Surrogate-model predictions

ML-estimated hybrid DFT (HSE06) run on quartz (SiO2) (P3_221), yttrium–iron complex (Y(Si)–Fe(Si)) finished: E_bind for Fermi energy at mid-gap (energy released on pairing) = -0.95 eV
estimated hybrid DFT (HSE06) run on wurtzite GaN, tin–indium complex (Sn(Ga)–In(Ga)) finished: E_bind for neutral pair from neutral constituents (energy released on pairing) = -0.02 eV
estimated hybrid DFT (HSE06) run on h-BN, antimony–gallium complex (Sb(B)–Ga(B)) (remark: shallow levels aren't counted) finished: (0/+) CTL above the VBM = 2.42 eV
surrogate hybrid DFT (HSE06) run on α-quartz GeO2 (P3121), C on O's site next to Y on Ge's site finished: E_bind for neutral pair from neutral constituents (energy released on pairing) = 2.06 eV
estimated hybrid DFT (HSE06) run on hexagonal La2O3 (P-3m1), Nb on La's site next to interstitial Be finished: E_bind for neutral pair from neutral constituents (energy released on pairing) = 0.56 eV
estimated DFT (r2SCAN) run on diamond-cubic Si, magnesium hopping between interstitial positions, q=0 finished: migration barrier = 1.29 eV
estimated DFT (r2SCAN) run on rocksalt MgO, diffusion of the Ti(Mg)-V(Mg) complex, q=-2 finished: migration barrier = 2.48 eV
ML-estimated hybrid DFT (HSE06) run on α-Al2O3 (R-3c), sulfur–chlorine complex (S(O)–Cl(O)) finished: E_bind for neutral pair from neutral constituents (energy released on pairing) = 0.43 eV